Machine-learning estimates, not calculations

surrogate r2SCAN+rVV10 predicts that a film of orthorhombic ZrSi(111) on rhombohedral LaCuO$_{3}$(11-20) has a work of separation of 3.38 J/m².
surrogate r2SCAN+rVV10 gives P4/mmm TaRu(110) on P63/mmc MoTe2(0001) (remark: this method failed a lab check: work of separation) a work of separation of 1.51 J/m².